Estimates, from a fitted model

Table. ML-estimated Debye θ [K].
Fe$_{2}$B$_{2}$Mo | 633
Cr0.784Ni0.196Sb0.81Te1.21 | 197
BaCu$_{2}$SnO$_{4}$ | 300
TaHgTe$_{5}$ | 145
CaNiSn | 280
Sr$_{2}$BiAlTe$_{5}$ (No. 36) | 173
MnGePt$_{2}$ | 188
Fe$_{2.8}$Cu$_{1.2}$ | 370
Ba$_{0.92}$Ge$_{7.3}$Ni$_{4}$Sb$_{4.7}$ | 314
Yb$_{5}$Ge$_{2}$Rh | 185
CsGdCuO$_{3}$ | 291
LaO | 357
Er2Re3Si5 | 340
La(BrO$_{3}$)$_{3}$ | 257
Rb$_{3}$N | 103
Zr$_{7}$Fe$_{3}$B$_{8}$ | 574
BaTeSn (No. 62) | 173
LuGaPd | 228
Ta$_{0.99}$Zr$_{0.01}$ | 253
SrSc$_{2}$NiO$_{5}$ | 484
HfNi4Ge | 359
Li$_{0.88}$Nb$_{3}$N$_{2.7}$O$_{1.3}$ | 455
V$_{2}$BPt$_{3}$ | 332
HfAu$_{2}$ | 214